Values estimated by a neural network (not simulated directly)

crystal, space group, case, method, remark, result
"amorphous SiO2/HfO2 with an oxide layer of Gd, at 3.6×10¹⁴ cations/cm²", -, -, ML-DFT (r2SCAN), a learned potential made the glass; this method failed a lab check; the HfO2 is largely crystalline, Vth change -0.446 V
Rb4BaRaO6, P-1, -, ML-DFT (r2SCAN), -, shear modulus 17.6 GPa
SrNiSe2, P4/nmm, (001) surface, ML-DFT (r2SCAN), -, surface energy per unit area 0.31 J/m2
rhombohedral RbHoSe2 (10-11) grown on orthorhombic BaTiO3 (100), -, -, ML-r2SCAN+rVV10, this method failed a lab check, interfacial work of separation 0.60 J/m2